Machine-learning estimates, not calculations

* zinc blende cadmium telluride, La_i migration, triply positive: ML-predicted r2SCAN migration barrier 1.08 eV
* diamond-cubic carbon, W_i migration, doubly positive: surrogate r2SCAN migration barrier 2.93 eV